Machine-learning estimates, not calculations

Calculations on Cu(001) on top of WSi-terminated W5Si3(110) with ML-predicted r²SCAN+rVV10 (remark: this method has passed no lab check, and failed one on pairs that react) yield a work of separation of 3.94 J/m².
With ML-predicted r²SCAN+rVV10, we obtain for Fm-3m Pd(100) on P63/mmc Ta2AlC(0001) a work of separation of 5.92 J/m².
With ML-predicted r²SCAN+rVV10, we obtain for Im-3m V(110) on R-3m KErS2(0001) (remark: this method failed a lab check: work of separation) a work of separation of 0.36 J/m².
Calculations on a film of Nb3B2(100) [P4/mbm] on Os(10-10) [P63/mmc] with ML-predicted r²SCAN+rVV10 yield a work of separation of 5.75 J/m².
Calculations on a film of YAg(110) [Pm-3m] on ZnSe(110) [F-43m] with ML-predicted r²SCAN+rVV10 (remark: this method failed a lab check: work of separation) yield a work of separation of 1.67 J/m².
With ML-predicted r²SCAN+rVV10, we obtain for a film of C(111) [Fd-3m] on B(10-11) [R-3m] a work of separation of 5.36 J/m².
With ML-predicted r²SCAN+rVV10, we obtain for a film of 4H SiC(11-20) on YScO3(110) [Pnma] a work of separation of 2.86 J/m².
With ML-predicted r²SCAN+rVV10, we obtain for a film of SrTl(110) [Pm-3m] on FeSe2(010) [Pnnm] (remark: this method failed a lab check: work of separation) a work of separation of 1.34 J/m².
With ML-predicted r²SCAN+rVV10, we obtain for Pd(001) on top of NbO(110) (remark: this method has passed no lab check, and failed one on pairs that react) a work of separation of 3.64 J/m².
Calculations on a film of Ag(111) [Fm-3m] on CaGeN2(110) [I-42d] with ML-predicted r²SCAN+rVV10 (remark: this method failed a lab check: work of separation) yield a work of separation of 0.94 J/m².
With ML-predicted r²SCAN+rVV10, we obtain for a film of YP(100) [Fm-3m] on LuMg(100) [Pm-3m] a work of separation of 1.83 J/m².
Calculations on Na(110) on Ti2N(101) (anti-rutile structure) with ML-predicted r²SCAN+rVV10 (remark: this method has passed no lab check, and failed one on pairs that react) yield a work of separation of 1.05 J/m².
With ML-predicted r²SCAN+rVV10, we obtain for Ru(0001) on VSi2(0001) (C40 structure) (remark: this method has passed no lab check, and failed one on pairs that react) a work of separation of 5.35 J/m².
With ML-predicted r²SCAN+rVV10, we obtain for Re(0001) on top of MoSi-terminated Mo3Si(001) (remark: this method has passed no lab check, and failed one on pairs that react) a work of separation of 4.91 J/m².
With ML-predicted r²SCAN+rVV10, we obtain for Pd(111) on top of N-terminated tungsten carbide-type TaN(0001) (remark: this method has passed no lab check, and failed one on pairs that react) a work of separation of 2.51 J/m².
With ML-predicted r²SCAN+rVV10, we obtain for R-3m NaRhO2(10-14) on P41212 SiO2(001) a work of separation of 1.64 J/m².
Calculations on I4/mcm CuAl2(101) on R-3 ZnPdF6(0001) with ML-predicted r²SCAN+rVV10 (remark: this method failed a lab check: work of separation) yield a work of separation of 5.18 J/m².
Calculations on a film of SmRh(111) [Pm-3m] on FeSe2(001) [Pnnm] with ML-predicted r²SCAN+rVV10 (remark: this method failed a lab check: work of separation) yield a work of separation of 2.63 J/m².
Calculations on I-42m Cu2CdGeSe4(001) on Pnnm FeP2(101) with ML-predicted r²SCAN+rVV10 yield a work of separation of 1.05 J/m².
Calculations on P63/mmc Be(10-11) on C2/c YNbO4(010) with ML-predicted r²SCAN+rVV10 (remark: this method failed a lab check: work of separation) yield a work of separation of 1.04 J/m².
With ML-predicted r²SCAN+rVV10, we obtain for Fd-3m LiZn(111) on Immm K2PtS2(001) (remark: this method failed a lab check: work of separation) a work of separation of 0.68 J/m².
With ML-predicted r²SCAN+rVV10, we obtain for Pm-3m Pd3Sn(100) on P63mc BeO(10-10) (remark: this method failed a lab check: work of separation) a work of separation of 1.19 J/m².
With ML-predicted r²SCAN+rVV10, we obtain for a film of InS(100) [Pnnm] on AgBr(100) [Fm-3m] a work of separation of 0.44 J/m².
With ML-predicted r²SCAN+rVV10, we obtain for Y(0001) on La2O3(0001) (A-type sesquioxide structure) (remark: this method failed a lab check: a work of adhesion's change between two substrates) a work of separation of 1.55 J/m².
With ML-predicted r²SCAN+rVV10, we obtain for Al3Sc(111) on top of TaSi2(10−11) (remark: this method has passed no lab check, and failed one on pairs that react) a work of separation of 2.81 J/m².
With ML-predicted r²SCAN+rVV10, we obtain for a film of BiInO3(110) [Pna21] on CsPbCl3(100) [Pm-3m] a work of separation of 0.53 J/m².
Calculations on F-43m CdTe(110) on F-43m VFeSb(110) with ML-predicted r²SCAN+rVV10 yield a work of separation of 1.28 J/m².
Calculations on a film of LaMg3(110) [Fm-3m] on Dy2O3(110) [Ia-3] with ML-predicted r²SCAN+rVV10 (remark: this method failed a lab check: work of separation) yield a work of separation of 1.57 J/m².
Calculations on Na(110) on top of LaInO3(001) with ML-predicted r²SCAN+rVV10 (remark: this method failed a lab check: a work of adhesion's change between two substrates) yield a work of separation of 1.16 J/m².
Calculations on a film of YSi2(10-11) [P6/mmm] on Pd3S(001) [Cmcm] with ML-predicted r²SCAN+rVV10 yield a work of separation of 2.66 J/m².
Calculations on Pm-3m HfIr3(110) on Pnma FeB(210) with ML-predicted r²SCAN+rVV10 yield a work of separation of 4.65 J/m².
Calculations on I4/mcm Mo5Ge3(110) on Fm-3m Mg2Sn(110) with ML-predicted r²SCAN+rVV10 (remark: this method failed a lab check: work of separation) yield a work of separation of 2.03 J/m².